Estimated by a model fitted to DFT

1. elemental silicon-I, substitutional Cl atom paired with a substitutional Zn atom: ML-HSE06 (remark: shallow levels aren't counted) transition level below conduction band (+1/0) 0.22 eV